Formula; Method; Remark; Valence-band offset (first layer minus the second layer) [eV]
Ba₀.₅Sr₀.₅Zr₀.₅Ti₀.₅O₃/BaₓSr₁₋ₓTiO₃ (x = 0.5) heterojunction on a (001) Ba₀.₅Sr₀.₅TiO₃ substrate; an ML model of a dielectric-dependent hybrid + spin-orbit coupling; this method failed a lab check; -0.48
LaScO₃/KTaO₃ heterojunction on a (001) BaSnO₃ substrate; an ML model of a dielectric-dependent hybrid + spin-orbit coupling; this method failed a lab check; -0.13